* Cl5Na2SeU (P-1): ML-r²SCAN+U shifted to the HSE06 gap birefringence in the long-wavelength limit 0.159
* O3PbSn (P21/m): ML-r²SCAN shifted to the HSE06 gap birefringence in the long-wavelength limit 0.081